* intermetallic BaAuZn<sub>2</sub>Ga(114) surface (I4mm): ML-RPBE adsorption energy of CO by RPBE -0.4 eV
* AlIn<sub>5</sub>Te<sub>2</sub>P<sub>6</sub>O<sub>18</sub>(110) surface (I-42d): an ML model of the study of adsorption in HSE06+D4 (starting from r2SCAN+rVV10's structures) adsorption energy of CO by HSE06+D4 -0.6 eV
* CrPd3 (Pm-3m), (110) surface: an ML model of the study of adsorption in HSE06+D4 (starting from r2SCAN's structures) adsorption energy of COOH by HSE06+D4 -1.5 eV
* ScAl<sub>3</sub> (scandium trialuminide) (I4/mmm), (112)-oriented surface: an ML model of the study of adsorption in HSE06 (starting from r2SCAN's structures) adsorption energy of Cl by HSE06 -1.8 eV
* NaTi<sub>3</sub>C<sub>2</sub>O<sub>2</sub>(01-12) surface (R-3m): an ML model of the study of adsorption in HSE06 (starting from r2SCAN's structures) adsorption energy of OH by HSE06 -0.8 eV
* Sr<sub>3</sub>GaN<sub>3</sub> (strontium gallium nitride) (P6<sub>3</sub>/m), (0001)-oriented surface: an ML model of the study of adsorption in HSE06 (starting from r2SCAN+rVV10's structures) adsorption energy of S by HSE06 -0.9 eV
* MgNb4S8 (P63mc), (0001) surface: an ML model of the study of adsorption in HSE06 (starting from r2SCAN's structures) adsorption energy of H by HSE06 -0.4 eV
* HfMg2 (P6/mmm), (10-11) surface: an ML model of the study of adsorption in HSE06+D4 (starting from r2SCAN's structures) adsorption energy of F by HSE06+D4 -2.5 eV
* intermetallic MnFe<sub>2</sub>Sn<sub>3</sub>(010) surface (Cmmm): ML-DFT-r2SCAN adsorption energy of F by r2SCAN -1.0 eV
* MgFe<sub>3</sub>Rh<sub>2</sub>Te<sub>12</sub> (magnesium iron rhodium telluride) (P2/m), (100)-oriented surface: an ML model of the study of adsorption in HSE06+D4 (starting from r2SCAN's structures) adsorption energy of S by HSE06+D4 -0.1 eV
* PdAsS(100) surface (P2<sub>1</sub>3): ML-DFT-r2SCAN adsorption energy of O by r2SCAN 1.3 eV
* intermetallic MgPd<sub>6</sub>Ru(111) surface (P2<sub>1</sub>/m): ML-DFT-r2SCAN adsorption energy of H by r2SCAN -0.7 eV
* Ni<sub>3</sub>RhGe<sub>4</sub> (nickel rhodium germanide) (P2<sub>1</sub>/m), (012)-oriented surface: ML-RPBE adsorption energy of H by RPBE -0.1 eV
* Pt2AlSi (P4mm), (001) surface: ML-DFT-r2SCAN adsorption energy of O by r2SCAN -0.7 eV
* intermetallic La<sub>2</sub>Pd<sub>2</sub>Al(001) surface (Immm): ML-DFT-r2SCAN adsorption energy of CO by r2SCAN -1.8 eV
* ZnGaAlAs<sub>2</sub>S(11-20) surface (P3m1): ML-BEEF-vdW, on RPBE's structures adsorption energy of CO by BEEF-vdW -0.5 eV